Estimates for ideal, clean interfaces

P213 RuSi(110) grown on R-3m KLaTe2(10-14)
functional: estimated r2SCAN+rVV10
work per unit area to separate the interface into two free surfaces: 0.9 J m-2